# Properties predicted by machine learning for known or invented materials (not first-principles results)

Calculations on Au(100) deposited on SrCaSi(001) with ML-r2SCAN+rVV10 with HSE06 band edges (remark: this method failed a lab check) yield an n-type Schottky barrier of 0.56 eV.

Calculations on Tl<sub>2</sub>ZnBr<sub>4</sub> (P4<sub>2</sub>/mmc) with ML-r2SCAN+rVV10 yield an electron band mass of 0.54 mₑ.

With an ML model of a dielectric-dependent hybrid+SOC, we obtain for La0.5Bi0.5Ga0.75Sc0.25O3/CaSnO3 on SrZr0.25Ti0.75O3(001) (remark: this method failed a lab check) a valence band offset (La<sub>0.5</sub>Bi<sub>0.5</sub>Ga<sub>0.75</sub>Sc<sub>0.25</sub>O<sub>3</sub> relative to CaSnO<sub>3</sub>) of 1.46 eV.

Calculations on Dy9ThAl3C4 (I4mm) with ML-DFT (r2SCAN) yield an unscreened plasma frequency ω<sub>p</sub> from the r²SCAN functional of 1.51 eV.